All results below come from a machine-learned surrogate that estimates what the named method would give; none is a calculation or measurement. Some random noise has been added.

The ML-predicted r2SCAN prediction for the bulk-to-interface segregation energy of interstitial N at an interface site in the amorphous La2O3/Si(001) stack (remark: an idealized interface; a learned potential made the glass) is -1.00 eV.
For the La5Si3/Si(001) heterointerface hosting the Sc_i defect (remark: an idealized interface), we find the ML-predicted r2SCAN segregation energy (minimum dopant energy over interface sites minus its energy within the semiconductor) to be -1.7 eV.
Note on substitutional N at the interface between Zr5Ge3 and SiGe(110) (remark: an idealized interface): interfacial dopant segregation energy with ML-predicted r2SCAN is -4.10 eV.
The ML-predicted r2SCAN segregation energy (energy change on moving the dopant from inside the semiconductor to its most stable interface site) for one Hf atom in an interstitial position placed at the Sc5Si3-on-Si(111) interface (remark: an idealized interface) is about -2.5 eV.
In ML-predicted r2SCAN, the interfacial dopant segregation energy associated with B substituting for Si placed at the ScGe-on-Si(001) interface (remark: an idealized interface) is -1.2 eV.
With the ML-predicted r2SCAN functional, the interface segregation energy (lowest-energy interface site minus semiconductor bulk site) for one Li atom in an interstitial position at the interface between Mo3Ge (A15) and SiGe(110) (remark: an idealized interface) works out to -0.3 eV.
With exchange and correlation described by ML-predicted r2SCAN, the segregation energy (dopant energy at the best interface site minus that inside the semiconductor) for a single Ge atom replacing Si at the interface of Ir (fcc) on Si(111) (remark: an idealized interface) is about -0.2 eV.
Using ML-predicted r2SCAN, we find that the segregation energy per dopant atom for a single vanadium interstitial at the interface between GdSi and SiGe(110) (remark: an idealized interface) is -3.9 eV.
ML-predicted r2SCAN puts the interface segregation energy for Ni at an interstitial site at the Ge(111) face beneath a layer of NiGe (MnP type) (remark: an idealized interface) at -1.4 eV.
In ML-predicted r2SCAN, the interface segregation energy (referenced to the dopant inside the semiconductor, negative if the best interface site attracts it) associated with the Na_i defect at the interface of PdGe on Ge(111) (remark: an idealized interface) is -1.75 eV.
For the Re/Si(001) heterointerface hosting Fe at an interstitial site (remark: an idealized interface), the ML-predicted r2SCAN best-site segregation energy is -2.6 eV.
Entry for an extra Au atom between lattice sites at the boundary between Ge(111) and a film of Mo3Si (remark: an idealized interface): ML-predicted r2SCAN dopant segregation energy (best interface site relative to the semiconductor interior, negative if the interface is preferred) = -3.1 eV.
Note that the ML-predicted r2SCAN interface segregation energy (referenced to the dopant inside the semiconductor, negative if the best interface site attracts it) for the Pt_i defect at the interface that Si(111) forms with Zr5Si3 (remark: an idealized interface) is -2.3 eV.
The segregation energy (final minus initial energy as the dopant leaves the semiconductor interior for the best interface site) that ML-predicted r2SCAN assigns to a single H interstitial at the junction of Mo and Si(111) (remark: an idealized interface) is about -1.6 eV.
